Neural-network predictions for possibly hypothetical materials:

## tetragonal SrLi2GeSe4 (I-42m)
ML-r²SCAN + spin-orbit coupling results
r2SCAN gap with the coupling: 1.59 eV

## Ta2O2(Se2O5)(SeO3)2 (Pc)
ML-r²SCAN + spin-orbit coupling results
r2SCAN gap with the coupling: 3.33 eV

## monoclinic C13H14ClN3O2 (P21)
ML-r²SCAN + spin-orbit coupling results
r2SCAN gap with the coupling: 3.19 eV

## trigonal BiRb3Sb2O6 (P-3m1)
ML-r²SCAN + spin-orbit coupling results
r2SCAN gap with the coupling: 1.31 eV

## orthorhombic PtBr2F2 (Pmna)
ML-r²SCAN + spin-orbit coupling results
r2SCAN gap with the coupling: 0.86 eV

## NaErP2S6 (P-1)
ML-r²SCAN + spin-orbit coupling results
remark: 4f levels left out
r2SCAN gap with the coupling: 2.98 eV

## monoclinic NaSbGe2S6 (P21/c)
ML-r²SCAN + spin-orbit coupling results
r2SCAN gap with the coupling: 2.17 eV

## cubic TiNa3RbS4 (P-43m)
ML-r²SCAN + spin-orbit coupling results
r2SCAN gap with the coupling: 3.12 eV

## trigonal RhCaTlBr6 (P312)
ML-r²SCAN + spin-orbit coupling results
r2SCAN gap with the coupling: 1.41 eV

## rhombohedral Sb2Te3 (R-3c)
ML-r²SCAN + spin-orbit coupling results
r2SCAN gap with the coupling: 0.08 eV

## monoclinic Sc2Mg12Ba4Ge3Cl26 (C2/m)
ML-r²SCAN + spin-orbit coupling results
r2SCAN gap with the coupling: 1.37 eV

## monoclinic CaBr2O6 (Cc)
ML-r²SCAN + spin-orbit coupling results
r2SCAN gap with the coupling: 4.82 eV

## orthorhombic Ca3Se4 (Pbam)
ML-r²SCAN + spin-orbit coupling results
r2SCAN gap with the coupling: 1.44 eV

## orthorhombic Hg2CdZn3Te6 (Amm2)
ML-r²SCAN + spin-orbit coupling results
r2SCAN gap with the coupling: 0.52 eV

## monoclinic TiAg4Se4 (Cm)
ML-r²SCAN + spin-orbit coupling results
r2SCAN gap with the coupling: 1.08 eV

## monoclinic Ag2IO4F (C2/c)
ML-r²SCAN + spin-orbit coupling results
r2SCAN gap with the coupling: 0.68 eV

## SrGaGeH (P3m1)
ML-r²SCAN + spin-orbit coupling results
r2SCAN gap with the coupling: 0.75 eV

## orthorhombic ZnSr3As4 (Pnma)
ML-r²SCAN + spin-orbit coupling results
r2SCAN gap with the coupling: 0.39 eV

## MgGe2I6 (R-3m)
ML-r²SCAN + spin-orbit coupling results
r2SCAN gap with the coupling: 2.21 eV

## Na2Pb3HfS6 (C2/m)
ML-r²SCAN + spin-orbit coupling results
r2SCAN gap with the coupling: 1.41 eV

## Cs3Al2P3 (P21/m)
ML-r²SCAN + spin-orbit coupling results
r2SCAN gap with the coupling: 1.76 eV

## trigonal ZrAgTlF6 (P312)
ML-r²SCAN + spin-orbit coupling results
r2SCAN gap with the coupling: 3.66 eV

## triclinic C10H9AgF3N3O3S (P-1)
ML-r²SCAN + spin-orbit coupling results
r2SCAN gap with the coupling: 3.00 eV

## monoclinic Ge2SeS2 (Cc)
ML-r²SCAN + spin-orbit coupling results
r2SCAN gap with the coupling: 1.96 eV

## cubic ordered Na3NbTe2.4S1.6 (I-43m)
ML-r²SCAN + spin-orbit coupling results
r2SCAN gap with the coupling: 1.41 eV

## triclinic C12H11NO3S2 (P-1)
ML-r²SCAN + spin-orbit coupling results
r2SCAN gap with the coupling: 2.37 eV

## B10Ru3O3F24 (Pnn2)
ML-r²SCAN + spin-orbit coupling results
r2SCAN gap with the coupling: 1.30 eV

## rhombohedral ordered KAlZn0.125Cd0.875F6 (R3)
ML-r²SCAN + spin-orbit coupling results
r2SCAN gap with the coupling: 5.46 eV

## La7MgMn7ZnIn14Te30 (C2/c)
ML-r²SCAN + spin-orbit coupling results
r2SCAN gap with the coupling: 0.84 eV

## trigonal WHfMgO6 (P-31c)
ML-r²SCAN + spin-orbit coupling results
r2SCAN gap with the coupling: 3.44 eV

## triclinic AuAgLu2La2O10 (P-1)
ML-r²SCAN + spin-orbit coupling results
r2SCAN gap with the coupling: 1.22 eV

## rhombohedral Zn2Sr2As3 (R3m)
ML-r²SCAN + spin-orbit coupling results
r2SCAN gap with the coupling: 0.21 eV